Surrogate-model predictions

| formula | functional | remark | work of separation [J/m²] |
|---|---|---|---|
| Pm-3n W(100)/F-43m GaAs(100) stack | ML-predicted r2SCAN+rVV10 | this method failed a lab check: work of separation | 3.2 |
| F-43m InAs(110) on C2/m MnPS3(001) | ML-predicted r2SCAN+rVV10 | - | 0.2 |
| P-3m1 Sc₂C(0001)/I4₁/amd YPO₄(110) stack | ML-predicted r2SCAN+rVV10 | this method failed a lab check: work of separation | 1.6 |
| P6₃/mmc Ti₂AlC(0001)/Pm-3m MgAu(111) stack | ML-predicted r2SCAN+rVV10 | - | 3.3 |
| I4/mmm MoSi₂(001)/Fm-3m Pt(100) stack | ML-predicted r2SCAN+rVV10 | - | 5.3 |
| Pm-3m TiRe(111)/Fm-3m Mg₂Si(111) stack | ML-predicted r2SCAN+rVV10 | this method failed a lab check: work of separation | 3.8 |
| Pm-3m FeNi₃(100)/Pnma Ca₂Sn(100) stack | ML-predicted r2SCAN+rVV10 | this method failed a lab check: work of separation | 1.9 |
| Pm-3m ScPd₃(100)/Pm-3m TiIr₃(111) stack | ML-predicted r2SCAN+rVV10 | - | 4.2 |